Machine-learning estimates for real and hypothetical materials (not first-principles results):

1. P42/nmc ZrO2(101) on R-3m CdCN2(11-20): ML-r²SCAN+rVV10 (remark: this method failed a lab check) work of separation W_sep 1.03 J m⁻²
2. Zr2O(PO4)2 in Cmce: ML-DFT-HSE06 estimated VBM–CBM gap 6.05 eV
3. Hf0.6Tm0.4O1.8 in contact with GaN: ML-r²SCAN with hybrid band edges (remark: a learned potential made the glass; this method failed a lab check; 4f levels left out) CBO (barrier for electrons) 1.78 eV
4. DyZr3N2 in P21/c: ML-DFT-r2SCAN ωp 2.42 eV
5. (10-10)-oriented LiTlPtF6 surface in P-31c, No. 163, from the bulk band edges: ML-DFT-HSE06 VBM depth below vacuum 7.49 eV
6. CeS2I2 in P-1, No. 2, tellurium substitutional on iodine: an ML model of the study of a defect (r²SCAN+rVV10, against HSE06's band edges, with one trapped carrier's self-interaction removed) (remark: further charges may be stable) defect formation energy at mid-gap under the most favorable growth conditions 0.91 eV
7. a-Si0.79La0.18Hf0.03O1.296N0.409: ML-DFT-r2SCAN (remark: a learned potential made the glass) static dielectric constant ε0 8.9
8. 1L SnO in contact with MoSi2(110): ML-r²SCAN+rVV10 work of adhesion W_adh for rigid separation 1.30 J m⁻²
9. Ba2TiRu2Se6O2 in P1: ML-DD-r²SCANH with spin-orbit coupling estimated VBM–CBM gap 1.17 eV
10. NbMo6HN3 in Pm-3n, No. 223: ML-DFT-r2SCAN shear modulus G 144 GPa
11. amorphous Hf56Co44 oxide: ML-r²SCAN+rVV10 (remark: a learned potential made the glass) modulus of elasticity in tension 131 GPa
12. SrMgF4 in P21/c, No. 14: ML-DFT-HSE06 electronic contribution to the dielectric constant 2.06